compound & symmetry & system & method & remark & acceptor level (0/-1) above Ev [eV] \\
\hline
B7InAs8 & F-43m & interstitial As (As_i) & ML-r2SCAN with HSE06 band edges & further charges may be stable & 0.71 \\
Mg4Te3S & Pmn21 & P on S's site & ML-r2SCAN+rVV10 with HSE06 band edges & further charges may be stable & 0.99 \\
YPO4 & I4_1/amd & Ca replacing Y (Ca_Y) & ML-r2SCAN with HSE06 band edges & further charges may be stable & 1.15 \\
SrMg2N2 & P-3m1 & La replacing Mg (La_Mg) & ML-r2SCAN with HSE06 band edges & further charges may be stable & 2.94 \\
MgGeWN4 & R3 & Sc replacing Mg (Sc_Mg) & ML-HSE06 & further charges may be stable & 3.60 \\
Zn3As2S6 & I-43m & S vacancy (V_S) & ML-HSE06 & further charges may be stable & 2.48 \\
ordered Cd0.2Zn0.8Se & I-4m2 & N replacing Se (N_Se) & ML-HSE06 & further charges may be stable & 0.08 \\
Os2Si3 & Pbcn & Al replacing Si (Al_Si) & ML-HSE06 & further charges may be stable & 0.00 \\
SrYF5 & C2/c & Li replacing Sr (Li_Sr) & ML-HSE06 & further charges may be stable & 1.27 \\
Al6Si2Sn3O16 & Cmcm & Sn on the Al site (Sn_Al) & ML-r2SCAN with HSE06 band edges & further charges may be stable & 2.74 \\
MgBe5P4 & P2/m & Mg vacancy (V_Mg) & ML-HSE06 & further charges may be stable & 0.00 \\
Sr2Y2Se5 & P2_1/m & Se vacancy (V_Se) & ML-r2SCAN with HSE06 band edges & further charges may be stable & 2.51 \\
ordered AgIn0.5Al0.5Se2 & I-4 & Bi replacing In (Bi_In) & ML-r2SCAN+rVV10 with HSE06 band edges & further charges may be stable & 1.61 \\
ZnAs2 & P2_1/c & C replacing As (C_As) & ML-DD-RSH-CAM & further charges may be stable & 0.04 \\
AgZn2GaSe4 & I-42m & Sn replacing Ga (Sn_Ga) & ML-r2SCAN with HSE06 band edges & further charges may be stable & 1.77 \\
PbTiO3 & I4/m & Nb replacing Ti (Nb_Ti) & ML-r2SCAN with HSE06 band edges & further charges may be stable & 3.50 \\
ScAlSiO5 & Pbca & V on Al's site & ML-r2SCAN with HSE06 band edges & further charges may be stable & 5.01 \\
CaCN2 & R-3m & P on N's site & ML-DD-RSH-CAM & further charges may be stable & 5.05 \\
BeZnSi2P4 & I-4 & Li on Zn's site & ML-HSE06 & further charges may be stable & 0.05 \\
sibirskite (CaBO2(OH)) & - & Li replacing O (Li_O) & ML-r2SCAN with HSE06 band edges & further charges may be stable & 4.81 \\
MgZn3Se4 & I-42m & Li on Zn's site & ML-r2SCAN with HSE06 band edges & further charges may be stable & 0.30 \\
Cu2ZnSiTe4 & I-42m & N replacing Te (N_Te) & ML-DD-RSH-CAM & further charges may be stable & 0.02 \\
ordered MgTe0.5S0.5 & Cm & N replacing Te (N_Te) & ML-HSE06 & further charges may be stable & 0.48 \\
Ag2SnTe2Se & Cmc2_1 & P replacing Se (P_Se) & ML-HSE06 & further charges may be stable & 0.18 \\